compound & symmetry & theory & permittivity at 633 nm (ε1) \\
\hline
CaRuGa3 & Pm-3m & ML-DFT-r2SCAN & 9.1 \\